Estimates for ideal, clean interfaces

ZrTe$_{2}$(0001) [P$\bar{3}$m1]/Ti$_{6}$Ge$_{5}$(010) [Ibam] interface / estimated r2SCAN+rVV10 / ideal work of separation (W$_{sep}$) 0.8 J/m2
Pm-3m ScPt(110) on P42/mnm SnO2(100) / estimated r2SCAN+rVV10 (remark: this method failed a lab check: work of separation) / ideal work of separation (W$_{sep}$) 3.4 J/m2